{"formula": "ML Bi2Te3 in contact with RuAl(110)", "xc": "ML-r2SCAN+rVV10", "rigid work of separation [J m-2]": 2.33}
{"formula": "monolayer BiOBr on Ni(100)", "xc": "ML-r2SCAN+rVV10", "rigid work of separation [J m-2]": 0.70}
{"formula": "ML BiOCl in contact with TaC(100)", "xc": "ML-r2SCAN+rVV10", "rigid work of separation [J m-2]": 0.48}
{"formula": "ML phosphorene in contact with Sc(10-10)", "xc": "ML-r2SCAN+rVV10", "rigid work of separation [J m-2]": 5.65}
{"formula": "ML α-In2Se3 (octahedral In down) in contact with Nb(110)", "xc": "ML-r2SCAN+rVV10", "rigid work of separation [J m-2]": 5.91}
{"formula": "ML ZrS3 in contact with Ir(100)", "xc": "ML-r2SCAN+rVV10", "rigid work of separation [J m-2]": 3.20}
{"formula": "ML ZrSe2 in contact with Cd(10-10)", "xc": "ML-r2SCAN+rVV10", "rigid work of separation [J m-2]": 0.50}
{"formula": "ML arsenene in contact with TiSe2", "xc": "ML-r2SCAN+rVV10", "rigid work of separation [J m-2]": 0.27}
{"formula": "ML PdSe2 in contact with 1T-TaSe2", "xc": "ML-r2SCAN+rVV10", "rigid work of separation [J m-2]": 0.28}
{"formula": "ML MoSe2 in contact with RuO2(110)", "xc": "ML-r2SCAN+rVV10", "rigid work of separation [J m-2]": 0.42}
{"formula": "ML WS2 in contact with VN(100)", "xc": "ML-r2SCAN+rVV10", "rigid work of separation [J m-2]": 0.57}
{"formula": "ML MoSe2 in contact with Mg(10-10)", "xc": "ML-r2SCAN+rVV10", "rigid work of separation [J m-2]": 0.55}